Estimates, from a fitted model

# ML-estimated band-gap energy [electron volts]; ML-estimated enthalpy of formation from the elements [eV/atom]; ML-estimated shear modulus μ [GPa]
tetragonal Zn(FeO3)2 (P42/mnm) = 0.59, -1.27, 72
NdCu0.5P0.5TeO = 1.58, -1.99, 33
monoclinic ScLiSe2 (C2/m) = 2.11, -1.79, 31
Sr4Y2Fe2O11 = 1.24, -2.87, 56
C0.96Sn0.04O2 = 6.98, -1.40, 6.4
CrO8Sb2Sm = 2.58, -2.29, 79
Lu2I3N = 3.13, -1.66, 16
EuFe2GeO4 = 1.52, -1.97, 49
Na4Tl3O4 = 1.91, -1.17, 16
NbS2F = 1.42, -1.69, 25
Cs2SnI4.59Br1.41 = 1.43, -1.15, 5.2
Si4NiP4 = 1.35, -0.34, 67
HfNa2O6Te = 3.63, -2.33, 90
InBi2O4Cl = 2.40, -1.51, 36
Rb2Hg0.97Sr0.03O2 = 3.05, -1.20, 12
Ga0.08In1.92Se3 = 1.79, -0.64, 15
SnO0.75S1.25 = 2.32, -0.97, 30
MnAs0.06P3.94 = 0.24, -0.36, 120
SrLiSbO3 = 3.44, -2.29, 25
Nd4Si0.09Ge2.91S12 = 2.61, -1.51, 26
Na3As0.95P0.05S3 = 2.92, -1.00, 12
Fe0.75Mn0.25MoO4 = 1.94, -1.88, 31
Sr9Si6N14 = 3.54, -1.36, 46
monoclinic Na2Mn(SO4)2 (C2/c) = 5.86, -1.97, 25
Si2.85Hf0.15N4 = 5.17, -1.26, 120
K3PS2Se2 = 2.95, -1.11, 7.5
Ba3As0.98S0.02N = 1.06, -1.00, 17
AlN5O14 = 4.50, -0.57, 10
ErMgAgTe3 = 1.44, -1.01, 19
BaNa3Sc2Cr3Te10 = 0.45, -1.01, 20
SiMoRu2 = 0.37, -0.41, 140
orthorhombic N3TeS4Cl5 (P212121) = 2.65, 0.01, 6.2